Surrogate-model predictions

a Sc₄C₃(110)/SiO₂(100) [P4₁2₁2] junction was studied in ML-estimated r²SCAN+rVV10, where its work of separation equals 3.28 J m-2.

P-6m2 ZrTe(10-10) on Pca21 CoAsS(010) was studied in ML-estimated r²SCAN+rVV10 (remark: this method failed a lab check: work of separation), where its work of separation equals 1.33 J m-2.

a CoSi₂(111)/InGaSb₂(001) [zincblende (100)] junction was studied in ML-estimated r²SCAN+rVV10 (remark: this method failed a lab check: work of separation), where its work of separation equals 1.19 J m-2.

a HfS₂(0001)/PrCuS₂(001) junction was studied in ML-estimated r²SCAN+rVV10, where its work of separation equals 0.32 J m-2.

C2/c ZrMo2O8(20-1) on Fm-3m BaF2(111) was studied in ML-estimated r²SCAN+rVV10, where its work of separation equals 0.98 J m-2.

a ThNi₂(10-11)/WSi₂(101) junction was studied in ML-estimated r²SCAN+rVV10, where its work of separation equals 3.25 J m-2.

Within ML-estimated r²SCAN+rVV10, a TiO₂(112) [I4₁/amd]/LaCuOS(001) junction is found to have a work of separation of 0.8 J m-2.

Within ML-estimated r²SCAN+rVV10, a rhombohedral LaAlO₃(11-20)/GdAlO₃(100) junction is found to have a work of separation of 3.82 J m-2.